Estimated by a model fitted to DFT

surrogate HSE06 run on α-Al2O3, Sb on Al's site next to Zr on Al's site finished: binding energy (positive if they attract) (Fermi level at mid-gap) = -0.26 eV
estimated HSE06 run on monoclinic Ga2O3, Ca atom occupying a Ga site next to the Ga vacancy finished: binding energy of the neutral pair = 1.84 eV
ML-estimated HSE06 run on Hf0.5Zr0.5O2 in hafnia's polar orthorhombic form, with Hf and Zr in alternate (001) planes, substitutional Li on the Hf sublattice next to interstitial Na finished: binding energy associated with Li_Hf(0) + Na_i(+1) → Li_Hf–Na_i(+1) = 0.9 eV
surrogate HSE06 run on polar orthorhombic HfO2, one Te atom in place of a host O atom directly beside one Sc atom in place of a host Hf atom finished: defect-pair binding energy for Sc_Hf(-1) + Te_O(+4) → Sc_Hf–Te_O(+3) = 1.58 eV
ML-estimated HSE06 run on 4H-silicon carbide, vanadium on the Si site adjacent to Ag on the C site finished: binding energy (positive if they attract) (Ag_C(-1) + vanadium_Si(0) → Ag_C–vanadium_Si(-1)) = 1.79 eV
ML-HSE06 run on β-Si3N4, Be on Si's site next to a vacancy of N finished: binding energy (positive if they attract) (between neutral defects) = 4.9 eV
ML-predicted HSE06 run on zinc-blende SiGe (space group F-43m), antimony replacing a silicon atom paired with a F_i interstitial, an ordered alloy finished: energy gain upon Sb_Si(+1) + F_i(+1) → Sb_Si–F_i(+2) = -0.32 eV
ML-predicted HSE06 run on wurtzite AlN, complex of Sc in place of one Al atom and Zr at an Al site finished: binding energy with pair and constituents neutral = 0.35 eV
surrogate HSE06 run on cubic GaAs, nearest-neighbor pair of an extra, interstitial Co atom and a Cl atom occupying an As site finished: energy gain upon Cl_As(0) + Co_i(+1) + 2 e⁻ → Cl_As–Co_i(-1) = 0.41 eV
surrogate HSE06 run on monoclinic ZrO2, As on Zr's site next to La on Zr's site finished: binding energy (positive if they attract) (As_Zr(+1) + La_Zr(0) → As_Zr–La_Zr(+1)) = 0.77 eV
ML-estimated HSE06 run on wurtzite ZnO, V_Zn vacancy next to an extra, interstitial Li atom finished: binding energy for v_Zn(-2) + Li_i(+1) → v_Zn–Li_i(-1) = 2.51 eV
ML-HSE06 run on bixbyite Y2O3, complex of aluminum replacing an yttrium atom and an indium atom occupying an yttrium site finished: equilibrium binding energy at mid-gap = 0.22 eV